Machine-learning estimates, not calculations

monoclinic HfO2 (P21/c), interstitial Fe atom as a nearest neighbour of one O atom in an interstitial position by surrogate HSE06 (remark: shallow levels aren't counted) -> E_C − ε(+3/+2) 4.34 eV